Machine-learning estimates, not calculations

Within estimated r²SCAN+rVV10, P63/mmc SrAgP(0001) on I41/a CaWO4(112) is found to have a work of separation of 1 J/m². Within estimated r²SCAN+rVV10, tetragonal Ba2CaWO6(110)/cubic BaSnO3(100) is found to have a work of separation of 3 J/m². Pm-3m YAg(110) on F-43m ThNiSn(110) was studied in estimated r²SCAN+rVV10 (remark: this method failed a lab check: work of separation), where its work of separation equals 2.3 J/m². Within estimated r²SCAN+rVV10, hexagonal NbB2(0001)/D03 LaMg3(110) is found to have a work of separation of 3.4 J/m². monoclinic Pt3Si(110)/trigonal La2O2Se(0001) was studied in estimated r²SCAN+rVV10 (remark: this method failed a lab check: work of separation), where its work of separation equals 1.5 J/m². Within estimated r²SCAN+rVV10, bct In(110)/rhombohedral NaLuS2(10-14) (remark: this method failed a lab check: work of separation) is found to have a work of separation of 0.5 J/m². Within estimated r²SCAN+rVV10, Al(001) on SnO2-ended BaSnO3(001) (cubic perovskite structure) (remark: this method failed a lab check: a work of adhesion's change between two substrates) is found to have a work of separation of 2 J/m². Within estimated r²SCAN+rVV10, Pm-3m PdCu3(100) on P-3m1 SrMg2N2(10-11) (remark: this method failed a lab check: work of separation) is found to have a work of separation of 1.5 J/m².